formula, symmetry, system, method, remark, result
CaScPuO6, P-31c, -, ML-r2SCAN, -, energy separation to the next conduction band of the same spin 0.00 eV
Y3IrGa3In2, P-62m, -, ML-r2SCAN, -, ρ_0λ along the best axis 23.4 ×10⁻¹⁶ Ω m²
tetragonal ordered Mg₀.₇₅Hg₀.₂₅Se, I4̄2m, -, ML-r²SCAN+rVV10 and PBEsol+U, -, square of the largest thickness-shear coupling factor k 3.7 %
BaZrCo2, P4/mmm, -, ML-r2SCAN, -, elastic constant C11 120 GPa
cubic Mn₃Ta, Pm3̄m, -, ML-r2SCAN, -, R(633 nm) 52.8 %
monoclinic CoP₂, P2₁/c, Si replacing P (Si_P), ML-r²SCAN with HSE06 band edges, further charges may be stable, (0/1-) acceptor level below the conduction band 0.68 eV
orthorhombic Cu₃Ba₂O₅, Cmmm, -, ML-r²SCAN+U+rVV10 shifted to the HSE06 gap, -, index of refraction at 589 nm 2.63
monoclinic BiLaRb₂S₄, P2/m, -, ML-r²SCAN+rVV10 shifted to the HSE06 gap, -, absorption threshold for vertical transitions at α = 10 μm⁻¹ 3.48 eV